Values estimated by a neural network for known or invented materials

Compound, Method, Remark, Energy of formation [eV/atom]
glassy Ge44Sb28Te20Se8, ML-r2SCAN+rVV10, a learned potential made the glass, 0.1
amorphous O47Ni53 at 2.484 g/cm³, ML-r2SCAN+rVV10, a learned potential made the glass, -0.9